Estimated by a model fitted to DFT

Formula  Case  Functional  Binding energy (positive if they attract) (Bi_Si(+1) + Cl_C(0) → Bi_Si–Cl_C(+1)) [eV]
4H-SiC  nearest-neighbor pair of a Cl_C substitution and a Bi atom occupying a Si site  ML-estimated HSE06  1.76